ML estimates for real and hypothetical materials (not simulated directly).

We ran ML-r2SCAN on Pt3Mn3Sr4Ba2O18 (No. 10) and found that its CB1–CB2 separation within the CBM spin channel is 0.0 eV.